Compound & Space group & Case & Method & Remark & Result \\
\hline
Ba₂Na₃VO₆ & C2/m & - & ML-DFT (r2SCAN) & - & ε∞ 3.96 \\
tetragonal lead titanate (210)/sodium pentasulfide (011) stack & - & - & ML-r²SCAN+rVV10 with HSE06 band edges & - & Ev(PbTiO₃) - Ev(Na₂S₅) -0.44 eV \\
crystalline Zr₃WN₄/a-Al₂O₃ stack & - & - & ML-DFT (r2SCAN) & a learned potential made the glass & rigid work of separation 1.18 J/m2 \\
strontium superoxide & I4/mmm & - & ML-DFT (PBEsol) & - & ΔEf -1.15 eV per atom \\
Be₃TeO₆ & R3̄ & - & an ML model of an optimally tuned hybrid with spin-orbit coupling & - & estimated E_gap 6.70 eV \\
zinc germanium diphosphide & I4̄2d & P monovacancy (VP) & ML-r²SCAN with HSE06 band edges & further charges may be stable & (+/0) donor level above the valence band 0.49 eV \\
MgO2 & Pa-3 & F on O's site & ML-r²SCAN with HSE06 band edges & further charges may be stable & (+/0) donor level above the valence band 1.30 eV \\
Ru3Tc on amorphous ZrO2 & - & - & ML-DFT (r2SCAN) & a learned potential made the glass & rigid work of separation 2.24 J/m2 \\
Zr₀.₄₃Sn₀.₃₇Zn₀.₂O₁.₈ glass & - & - & ML-r²SCAN+rVV10 & a learned potential made the glass & E 126 GPa \\
Zr₃TiO₈ & I4̄2m & Zr-site Ru (RuZr) & ML-r²SCAN with HSE06 band edges & further charges may be stable & (0/−) acceptor level above the valence band 2.77 eV \\
Ca2Ga2O5 & P21/c & - & ML-DFT (r2SCAN) & - & B0 96 GPa \\
KH₅Se₄Br & P2₁/c & - & ML-r²SCAN+rVV10 & - & estimated E_gap 2.04 eV \\